Machine-learning estimates, not calculations

Task: estimate the ML-predicted HSE06 result for N occupying one O site with a single Na interstitial as its nearest neighbour in HfO2 (Pca21).
Answer: binding energy (Fermi level at mid-gap) 0.32 eV